Formula, Method, Schottky barrier Φ_n [eV]
CuZn (110)–CaO (110) interface, ML-r²SCAN+rVV10 with HSE06 band edges, 2.11
Al3Sc (111)–PbO (001) interface, ML-r²SCAN+rVV10 with HSE06 band edges, 0.69
Cu (111)–ZnAl2O4 (001) interface, ML-r²SCAN+rVV10 with HSE06 band edges, 2.64
Ir (001)–LiCl (001) interface, ML-r²SCAN+rVV10 with HSE06 band edges, 4.23
Ir (001)–Y2Si2O7 (111) interface, ML-r²SCAN+rVV10 with HSE06 band edges, 2.97
TiN (001)–ZnWO4 (010) interface, ML-r²SCAN+rVV10 with HSE06 band edges, 0.16
Cr (110)–YF3 (010) interface, ML-r²SCAN+rVV10 with HSE06 band edges, 3.38
Na (110)–LiCl (110) interface, ML-r²SCAN+rVV10 with HSE06 band edges, 2.32
Ga (010)–SnO2 (101) interface, ML-r²SCAN+rVV10 with HSE06 band edges, -0.28
Ir (111)–Sr2TiO4 (001) interface, ML-r²SCAN+rVV10 with HSE06 band edges, 1.28
Rh (001)–SnO2-terminated BaSnO3 (001) interface, ML-r²SCAN+rVV10 with HSE06 band edges, 0.33
Fe (110)–SrF2 (110) interface, ML-r²SCAN+rVV10 with HSE06 band edges, 3.24
Ni (111)–LiCl (110) interface, ML-r²SCAN+rVV10 with HSE06 band edges, 3.70
Tl (0001)–BaF2 (111) interface, ML-r²SCAN+rVV10 with HSE06 band edges, 3.01
Co (0001)–diamond-structured C (001) interface, ML-r²SCAN+rVV10 with HSE06 band edges, 4.37
Ir (001)–CaMoO4 (112) interface, ML-r²SCAN+rVV10 with HSE06 band edges, 1.19
Ga (010)–CaTiO3 (100) interface, ML-r²SCAN+rVV10 with HSE06 band edges, 0.10
Cr (110)–TeO2 (100) interface, ML-r²SCAN+rVV10 with HSE06 band edges, 1.84
Cu (001)–BaO (001) interface, ML-r²SCAN+rVV10 with HSE06 band edges, 1.30
Pb (001)–ScPO4 (100) interface, ML-r²SCAN+rVV10 with HSE06 band edges, 1.75
Bi (0001)–corundum-structured In2O3 (01−12) interface, ML-r²SCAN+rVV10 with HSE06 band edges, 0.05
In(101) on B2O3(01−11) (trigonal boria structure), ML-r²SCAN+rVV10 with HSE06 band edges, 2.67
Cu (111)–α-cristobalite-structured SiO2 (001) interface, ML-r²SCAN+rVV10 with HSE06 band edges, 3.45
Sc (0001)–LiCl (110) interface, ML-r²SCAN+rVV10 with HSE06 band edges, 2.26
Rh (111)–baddeleyite-structured ZrO2 (111) interface, ML-r²SCAN+rVV10 with HSE06 band edges, 1.85
Cu3Au (111)–KTaO3 (110) interface, ML-r²SCAN+rVV10 with HSE06 band edges, -0.29
Pt (111)–LaAlO3 (10−14) interface, ML-r²SCAN+rVV10 with HSE06 band edges, 2.38
Ga (010)–Nb2O5 (100) interface, ML-r²SCAN+rVV10 with HSE06 band edges, 0.27
Mg (0001)–CeO2 (111) interface, ML-r²SCAN+rVV10 with HSE06 band edges, 0.72
Nb (110)–BaSO4 (001) interface, ML-r²SCAN+rVV10 with HSE06 band edges, 2.93
TiN (001)–bixbyite-structured In2O3 (110) interface, ML-r²SCAN+rVV10 with HSE06 band edges, -0.55
Pb (001)–GaPO4 (01−12) interface, ML-r²SCAN+rVV10 with HSE06 band edges, 2.33